crystal	symmetry	functional	remark	result
tetragonal MgF2 (110)/cubic Ca2Ta2O7 (110) interface	-	ML-r2SCAN+rVV10 with HSE06 band edges	-	valence band lineup (MgF2 measured from Ca2Ta2O7) -4.68 eV
amorphous GeTeSe (atomic ratio Ge:Te:Se = 23:52:25)	-	ML-r²SCAN	a learned potential made the glass	ε(0) 18.3
Sr3NiO4	Pmmm	ML-r²SCAN	-	predicted E_g 0.76 eV
VS6Pd	Immm	ML-r²SCAN	-	bulk elastic modulus 33.1 GPa
Mg3Sb4(111)	P-4m2	ML-r²SCAN	-	surface energy per unit area 0.39 J m-2
monoclinic Cu6Sn5 (001)/cubic BeF2 (111) interface, fit 3	-	ML-r2SCAN+rVV10 with HSE06 band edges	this method failed a lab check	E_c − E_F at the interface 3.63 eV
orthorhombic ScSi (010)/monoclinic SrGa4O7 (110) interface	-	ML-r2SCAN+rVV10 with HSE06 band edges	this method failed a lab check	E_c − E_F at the interface 0.25 eV
amorphous Ge29Sb16Se55	-	ML-r2SCAN+rVV10	a learned potential made the glass	ΔE_f -0.15 eV per atom
HgMoO4	C2/c	ML-r²SCAN	-	electron band mass 1.32 m0
Ba4I3S	P2/c	ML-r2SCAN+rVV10	-	G-modulus 13.8 GPa
AlGaSb (25% Al)/InAsSb (18.75% Sb) heterojunction on GaSb(001)	-	ML-HSE06 with spin–orbit coupling	this method failed a lab check	valence band lineup (Al0.25Ga0.75Sb measured from InAs0.8125Sb0.1875) 0.27 eV
C5Ir2Ti6V4	P2_1/m	ML-r²SCAN	-	G-modulus 132 GPa